# Approximate values from a learned model for materials that may not exist

ML-r²SCAN run on TiHfRh2 (101) surface in P4/mmm, no. 123 finished: E_vac − E_F = 3.9 eV
ML-r²SCAN run on Ba3MgAu5 in P-62m, no. 189 finished: K_0 = 44 GPa
ML-r²SCAN run on Zn7BSb8N8 (010) surface in Pma2, no. 28 finished: E_vac − E_F = 4.6 eV
ML-r²SCAN run on Cu4Si4Ge4TeS3 (11-20) surface in R3m, no. 160 finished: valence band maximum below the vacuum level = 5.0 eV